Within ML-HSE06, CuGa₅Te₈ (P4̄2m, #111) is found to have a predicted band gap of 1.0 eV.